Predictions of a model fitted to DFT:

Within ML-r2SCAN+rVV10 with HSE06 band edges, the ML gallium telluride/Cu3Au(111) interface (remark: this method failed a lab check) is found to have an electron barrier of 0.55 eV.

AuAl2 on β-Ga2O3(-201) was studied in ML-r²SCAN, where its interface energy equals -2.48 J/m².

Dy(OH)2Cl (P21/m) was studied in ML-r2SCAN+rVV10, where its mean electron effective mass equals 0.99 m_e.

Within ML-r²SCAN, BaTi2Ta6 (C2/m) is found to have a shear modulus of 29.9 GPa.